# Learned estimates of DFT results

C₁₄H₆CuN₇O₃ (Cm, no. 8) by ML-r2SCAN+rVV10 shifted to the HSE06 gap → V_d 10.7